Within ML-r2SCAN+rVV10, NaVP2Se6 (P1) is found to have a d ln M/d ln V of 0.10.
Within ML-r²SCAN, monoclinic Y$_{13}$La$_{3}$O$_{24}$ (C2) is found to have a maximum harvesting FOM (e$_{31}$,f)²/(ε_0ε_r) of 0.13 GPa.
Within ML-r²SCAN, orthorhombic Ni$_{2}$Na$_{4}$SeS$_{2}$O (Cmc2$_{1}$) is found to have a largest atomic magnetic moment of 1.23 μB.
tetragonal Ba$_{3}$In$_{2}$O$_{6}$(001) on top of orthorhombic Sr$_{3}$As$_{4}$(010) was studied in ML-r2SCAN+rVV10 with HSE06 band edges, where its conduction band offset of the film with respect to the substrate equals -1.01 eV.
a cubic NbC(100)/hexagonal Ta$_{3}$AlC$_{2}$(0001) junction was studied in ML-r2SCAN+rVV10, where its contact potential difference Φ(film) − Φ(substrate) equals -1.35 eV.
Within ML-r2SCAN+U, triclinic NiFeTlKF9 (No. 2) is found to have a separation between the lowest conduction band and the next one of the same spin of 0.49 eV.
a hexagonal Ru(0001)/β-Mo$_{2}$N(101) junction was studied in ML-r2SCAN+rVV10, where its contact potential difference Φ(film) − Φ(substrate) equals 1.25 eV.
orthorhombic InNaGeO$_{4}$ (Pnma) was studied in ML-r²SCAN, where its m$_{e}$* (DOS) equals 0.34 m_e.